Surrogate-model predictions

| Crystal | Symmetry | System | Method | Migration barrier [eV] |
|---|---|---|---|---|
| rutile stannic oxide | - | S_i migration, q=-2 | ML-r²SCAN | 0.47 |
| Al2O3 | C2/m | As migration by the vacancy mechanism, θ-phase, on O's site, paired with a vacancy of O, charge +1 | ML-r²SCAN | 2.8 |
| orthorhombic disilicon dinitride oxide | - | Sn_i migration, q=0 | estimated r²SCAN | 0.83 |
| β-gallium(III) oxide | - | W–vacancy pair moving on the Ga sublattice, q=-2 | ML-estimated HSE06 | 2.97 |
| zinc(II) selenide | - | Au_i migration, q=+1 | surrogate r²SCAN | 0.46 |
| TiO2 | I41/amd | Mo migration by the interstitial mechanism, anatase, charge +6 | ML-estimated HSE06 | 2.31 |
| wurtzite beryllia | - | Cu–vacancy pair moving on the Be sublattice, q=-2 | ML-estimated r²SCAN | 1.94 |
| germanium | - | Ag_i migration, q=+2 | surrogate HSE06 | 0.43 |
| 3C-silicon carbide | - | O–vacancy pair moving on the Si sublattice, q=-2 | ML-estimated HSE06 | 6.41 |
| bixbyite indium(III) oxide | - | Ga–vacancy pair moving on the In sublattice, q=-3 | surrogate HSE06 | 2.2 |
| tetragonal stannous oxide | - | Sb_i migration, q=+5 | ML-estimated HSE06 | 1.47 |
| diamond-cubic carbon | - | interstitial vanadium diffusion, q=+3 | surrogate HSE06 | 2.56 |